Calculated results with some random noise added

[approximate HSE06] polar orthorhombic HfO2, Si on the Hf sublattice with the Ti-on-Hf substitution as its nearest neighbour: charge-conserving binding energy for Si_Hf(-1) + Ti_Hf(-1) → Si_Hf–Ti_Hf(-2) = -0.02 eV
[approximate r2SCAN] SrTiO3 in I4/mcm, interstitially diffusing Hf, q = +3, tetragonal, unpaired electrons: 1: activation energy for migration (in all three dimensions) = 2.75 eV
[approximate r2SCAN] LaAlO3 in R-3c, migration of interstitial Mg, rhombohedral, charge +2 (remark: 2 of the search's elastic bands or relaxations gave no result, which could hide a lower path): rate-limiting migration barrier (in all three dimensions) = 0.73 eV
[approximate HSE06] β-Ga2O3 in C2/m, substitutional N on the O sublattice beside Al replacing a Ga atom (remark: Al_Ga–N_O(+5) may not be converged; Al_Ga–N_O(+4) has rearranged away from the named sites; the host may rearrange around Al_Ga–N_O(+4); the host may rearrange around Al_Ga–N_O(+5)): (+5/+4) level measured from the valence band maximum = 0.75 eV